Surrogate-model predictions

| crystal | case | theory | remark | ε(+1/0) above the valence band maximum [eV] |
|---|---|---|---|---|
| SiGe, ordered as zinc blende (the real alloy is random) | F_Ge substitution next to Re replacing a Si atom | estimated HSE06 | shallow levels aren't counted | 0.46 |